Rough figures, taken from calculations and perturbed at random

| compound | space group | system | functional | remark | result |
|---|---|---|---|---|---|
| 4H-SiC | - | Si_C-N_i pair | approximate HSE06 | Si_C–N_i(0) is lower with its parts further apart; Si_C–N_i can rearrange into a lower defect; N_i can rearrange into a lower defect | neutral complex dissociation energy 0.53 eV |
| HfZrO4 | Pc | 1NN complex of the Ga_Hf substitutional defect with the Ga-on-Hf substitution, an ordered alloy | approximate HSE06 | some electrons of Ga_Hf–Ga_Hf(-4) may be the host's own; some electrons of Ga_Hf(-3) may be the host's own; the host may rearrange around Ga_Hf(-3) | binding energy of the complex formed via Ga_Hf(-3) + Ga_Hf(-1) → Ga_Hf–Ga_Hf(-4) -0.15 eV |
| bulk hexagonal BN | - | nearest-neighbour configuration of Si at a site normally held by B and a vacancy left by a missing N atom | approximate HSE06 | - | binding energy (positive if they attract) (Si_B(-1) + v_N(0) → Si_B–v_N(-1)) 4.67 eV |
| silicon | - | As on the Si sublattice in the first coordination shell of the Sn-on-Si substitution | approximate HSE06 | - | binding energy in the neutral charge state 0.33 eV |
| bixbyite In2O3 | Ia-3 | extra, interstitial fluorine atom beside magnesium substituting for indium | approximate HSE06 | Mg_In–F_i(0) can rearrange into a lower defect; Mg_In–F_i can rearrange into a lower defect; F_i can rearrange into a lower defect | binding energy for all-neutral constituents 0.32 eV |
| α-quartz SiO2 | - | 1NN complex of Mg at a site normally held by Si with Al substituting for Si | approximate HSE06 | the host may rearrange around Al_Si–Mg_Si(0); the host may rearrange around Mg_Si(0) | defect-pair binding energy for Al_Si(0) + Mg_Si(0) → Al_Si–Mg_Si(0) 1.83 eV |
| SiGe, ordered as zinc blende (the real alloy is random) | - | P on Si's site next to a vacancy of Si | approximate HSE06 | P_Si–v_Si can rearrange into a lower defect; P_Si(+1) can rearrange into a lower defect | binding energy (positive if they attract) (between neutral defects) 1.19 eV |
| cubic Sc2O3 | - | F occupying one O site and the Al-on-Sc substitution side by side | approximate HSE06 | - | binding energy of the pair in charge state 0 0.09 eV |